Estimates for ideal, clean interfaces

Compound  Theory  Work of separation (WoS) [J/m2]
film of DyH2 (110) (Fm-3m) on HfRu (100) (Pm-3m)  estimated r²SCAN+rVV10  2.94